Learned estimates of DFT results for real and hypothetical materials.

rhombohedral Y$_2$CuSi(11$\bar{2}$3) surface (R3m) by ML-r²SCAN+rVV10 → workfunction 3.5 eV
LiBiMo2O8 (I-4) by ML-r2SCAN meta-GGA → compression modulus 89 GPa
RbLuS2 (R-3m), (10-14) surface by ML-RPBE → E$_{ad}$ of H using RPBE 1.5 eV
GaSb$_{0.625}$P$_{0.375}$/GaP$_{0.125}$As$_{0.875}$ heterojunction on Al$_{0.875}$Ga$_{0.125}$As(001) by ML-HSE06 + spin-orbit coupling (remark: this method failed a lab check) → ΔE$_c$ (GaAs$_{0.875}$P$_{0.125}$ relative to GaP$_{0.375}$Sb$_{0.625}$) -0.2 eV
Na2TlTaNb2O6 (P-6m2), (0001) surface by ML-r2SCAN meta-GGA → valence band maximum below the vacuum level 2.9 eV
amorphous SiO$_2$/HfO$_2$ stack with an oxide layer whose cations are 50% tantalum and 50% thulium by ML-r2SCAN meta-GGA (remark: a learned potential made the glass; this method failed a lab check; the HfO2 is largely crystalline) → threshold voltage shift -0.08 V
trigonal Sb$_2$Te(0001) contact to cubic BP(111)B by ML-r²SCAN+rVV10 with HSE06 band edges (remark: this method failed a lab check) → electron Schottky barrier 1.3 eV
SrBi2Al2O7 (Pmmn) by ML-r2SCAN meta-GGA → high-frequency dielectric constant 4.0
Zn$_{0.6875}$Hg$_{0.3125}$Se/Zn$_{0.3125}$Mg$_{0.6875}$S$_{0.875}$Te$_{0.125}$ heterojunction on Ge(001) by ML-HSE06 + spin-orbit coupling (remark: this method failed a lab check) → ΔE$_c$ (Zn$_{0.3125}$Mg$_{0.6875}$S$_{0.875}$Te$_{0.125}$ relative to Hg$_{0.3125}$Zn$_{0.6875}$Se) 1.1 eV
a-Mg$_{49}$Ca$_{38}$Hf$_{13}$ by ML-r2SCAN meta-GGA (remark: a learned potential made the glass; the modulus is about 15% above a fully relaxed glass's) → elastic modulus (E) 29 GPa
amorphous Ge44Al36P20 oxide by ML-r²SCAN with HSE06's shift (remark: a learned potential made the glass; this method failed a lab check) → predicted Tauc band gap 5.1 eV
Pd(111)/scheelite-structured CaWO$_4$(112) interface by ML-r²SCAN+rVV10 with HSE06 band edges → electron Schottky barrier 2.0 eV
trigonal HgTe$_2$ (P3$_2$21) by ML-r²SCAN+rVV10 → CBM effective mass 0.24 m0
monoclinic Ba$_2$CaB$_2$SO$_7$ (P2$_1$/c), Pt-on-B substitution by ML-r²SCAN with HSE06 band edges (remark: further charges may be stable) → charge-state transition level (0/+) referenced to the VBM 1.4 eV
orthorhombic Mg$_8$SnSb(012) surface (Pmmm) by ML-r²SCAN+rVV10 → workfunction 3.7 eV
RhIn–diamond(100) interface by ML-r2SCAN meta-GGA → interface energy per unit area 4.4 J/m2